formula & space group & case & method & activation energy for migration [eV] \\
\hline
Na2O3 & Cmc21 & Na migration by the interstitial mechanism, charge: 1, path: the easiest & ML-r2SCAN+rVV10 on a learned potential's paths & 0.24 \\
hexagonal monocalcium dialuminate & #186 & O diffusion via vacancies, ion charge: -2, path: the easiest & ML-r2SCAN on a learned potential's paths & 0.91 \\
Ca3Ru2O7 & Ccce & O migration by the interstitial mechanism, path: the easiest & ML-r2SCAN on a learned potential's paths & 1.17 \\
monoclinic dilanthanum trisulfide & #4 & La diffusion via vacancies, ion charge: 3, path: the easiest & ML-r2SCAN on a learned potential's paths & 1.40 \\
orthorhombic Ga3Zr5 & #65 & Zr diffusion via vacancies, path: the easiest & ML-r2SCAN on a learned potential's paths & 0.76 \\
tetragonal AlKS2 & #122 & K diffusion via vacancies, ion charge: 1, path: the easiest & ML-r2SCAN on a learned potential's paths & 0.42 \\
cubic Al3InP4 & #215 & interstitial In diffusion, ion charge: 3, path: the easiest & ML-r2SCAN on a learned potential's paths & 1.09 \\
monoclinic CdMg2S3 & #9 & interstitial S diffusion, path: the easiest & ML-r2SCAN+rVV10 on a learned potential's paths & 0.57 \\
tetragonal B2Sn6Ta3Ti10 & #119 & B diffusion via vacancies, path: the easiest & ML-r2SCAN on a learned potential's paths & 2.96 \\
HfO2 & P21/c & O migration by the vacancy mechanism, charge: -2, path: the easiest & ML-r2SCAN on a learned potential's paths & 0.81 \\
cubic Ba4Ga6O12S & #217 & Ga diffusion via vacancies, ion charge: 1, path: the easiest & ML-HSE06 on a learned potential's paths & 1.77 \\
cubic Mg4S3Te & #215 & interstitial S diffusion, path: the easiest & ML-r2SCAN+rVV10 on a learned potential's paths & 0.66 \\
hexagonal CsHoS2 & #194 & S diffusion via vacancies, ion charge: -2, path: the easiest & ML-HSE06 on a learned potential's paths & 1.29 \\
tetragonal AISe & #122 & Ag diffusion via vacancies, ion charge: 1, path: the easiest & ML-r2SCAN on a learned potential's paths & 0.58 \\
YScO2 & R-3m & Y migration by the vacancy mechanism, charge: 1, path: the easiest & ML-HSE06 on a learned potential's paths & 1.86 \\
orthorhombic Ga3SiSr2 & #69 & Sr diffusion via vacancies, path: the easiest & ML-r2SCAN on a learned potential's paths & 1.54 \\
triclinic Fe2O5Y & #2 & O diffusion via vacancies, ion charge: -2, path: the easiest & ML-HSE06 on a learned potential's paths & 0.68 \\
Mg2Al3VS8 & R-3m & Mg migration by the interstitial mechanism, charge: 1, path: the easiest & ML-r2SCAN+rVV10 on a learned potential's paths & 0.53 \\
WMo & Fd-3m & Mo migration by the vacancy mechanism, path: the easiest & ML-r2SCAN on a learned potential's paths & 1.66 \\
triclinic Ni4Sn11 & #2 & Sn diffusion via vacancies, path: the easiest & ML-r2SCAN on a learned potential's paths & 0.51 \\
rhombohedral Be2Co6Er4Ga17 & #148 & interstitial Co diffusion, path: the easiest & ML-r2SCAN on a learned potential's paths & 1.04 \\
monoclinic Au5Bi4Cs5Hg & #10 & interstitial Cs diffusion, path: the easiest & ML-r2SCAN+rVV10 on a learned potential's paths & 0.20 \\
monoclinic ReSi4V & #11 & vanadium diffusion via vacancies, path: the easiest & ML-r2SCAN on a learned potential's paths & 3.22 \\
CaPd4Sn6 & I-42m & Pd migration by the interstitial mechanism, path: the easiest & ML-r2SCAN on a learned potential's paths & 0.74 \\